Machine-learning estimates, not calculations

[estimated HSE] wurtzite zinc(II) oxide [P63mc], complex formed by interstitial fluorine and a carbon atom occupying an oxygen lattice site (F_i–C_O): association energy (energy released on pairing) for (C_O–F_i)^3+ formed from C_O^2+ + F_i^+ = 3.74 eV
[estimated HSE] zinc(II) selenide [F-43m], interstitial carbon diffusion, zinc-blende, charge state 0: migration barrier = 1.16 eV